Estimates for ideal, clean interfaces

Task: estimate the ML-estimated r2SCAN+rVV10 result for the trigonal ZrTe2(0001)/cubic MgPd(100) interface.
Answer: work per unit area to separate the interface into two free surfaces 1.3 J m-2

Task: estimate the ML-estimated r2SCAN+rVV10 result for the orthorhombic TiGe2(111)/tetragonal Ta3B2(100) interface.
Answer: work per unit area to separate the interface into two free surfaces 3.85 J m-2